Output of a DFT surrogate for real and hypothetical materials

ML-r2SCAN+D4 gives Ca4Se5Y [I4/mmm, no. 139] a B0 of 59 GPa.